Surrogate-model predictions

Calculations on the N$_\text{i}$-In$_\text{Hf}$ complex in monoclinic hafnia with surrogate DFT-HSE06 (remark: shallow levels aren't counted) yield a trap level E$_{t}$ − E$_{v}$ (+/0) of 2.34 eV.